Within ML-r²SCAN, the neutral Sn vacancy (VSn) in Sn12O23 (space group P1, No. 1) (Sn-rich chemical potentials) is found to have a defect formation energy of 6.7 eV.

Within ML-r²SCAN+U, the neutral Cu vacancy (VCu) in Sr3Cu2Mo4O16 (space group P-4, No. 81) (Cu-rich chemical potentials) is found to have a defect formation energy of 0.1 eV.

Within ML-r²SCAN, the neutral Sn vacancy (VSn) in Sn2Zn3Ag9 (space group C222, No. 21) (Sn-rich chemical potentials) is found to have a defect formation energy of 0.6 eV.

The neutral S vacancy (VS) in Li2SrSiS4 (space group I-42m, No. 121) (S-rich chemical potentials) was studied in ML-r²SCAN, where its defect formation energy equals 3.5 eV.

Within ML-DFT-LDA, the neutral N vacancy (VN) in Ge2InN (space group P63/mmc, No. 194) (N-rich chemical potentials) is found to have a defect formation energy of 1.4 eV.

The neutral O vacancy (VO) in Ag3Rh4O12 (space group R3, No. 146) (O-rich chemical potentials) was studied in ML-r²SCAN, where its defect formation energy equals 0.9 eV.

Within ML-r²SCAN, the neutral Ge vacancy (VGe) in Ba2Ge (space group Pnma, No. 62) (Ge-rich chemical potentials) is found to have a defect formation energy of 2.3 eV.

Within ML-r²SCAN, the neutral Ru vacancy (VRu) in Ti5Ru4Si4 (space group I4/m, No. 87) (Ru-rich chemical potentials) is found to have a defect formation energy of 2.3 eV.

Within ML-r²SCAN, the neutral Se vacancy (VSe) in PdIr3Se8 (space group C2/m, No. 12) (Se-rich chemical potentials) is found to have a defect formation energy of 1.6 eV.

Within ML-r²SCAN+U, a neutral Sr vacancy in Sr2MnO4 (space group I4/mmm) (Sr-rich) is found to have a defect formation energy of 9.6 eV.

The neutral O vacancy (VO) in AgSr6AlSn8(BO3)16 (space group R-3, No. 148) (O-rich chemical potentials) was studied in ML-r²SCAN, where its defect formation energy equals 4.5 eV.

The neutral Ag vacancy (VAg) in Li2Ag8Pb5Mg5S20 (space group C2, No. 5) (Ag-rich chemical potentials) was studied in ML-r²SCAN+rVV10, where its defect formation energy equals 1.1 eV.

The neutral O vacancy (VO) in InOBr (indium oxybromide) (space group P4/nmm, No. 129) (O-rich chemical potentials) was studied in ML-r²SCAN+rVV10, where its defect formation energy equals 4.1 eV.

Within ML-HSE, the neutral O vacancy (VO) in Sc2TiO5 (space group P42/m, No. 84) (O-rich chemical potentials) is found to have a defect formation energy of 5.5 eV.

A neutral Fe vacancy in Fe4Co3 (space group C2/m) (Fe-rich) was studied in ML-r²SCAN, where its defect formation energy equals 2.1 eV.

Within ML-r²SCAN, the neutral Bi vacancy (VBi) in Bi4Si11Al (space group I4/mmm, No. 139) (Bi-rich chemical potentials) is found to have a defect formation energy of 1.3 eV.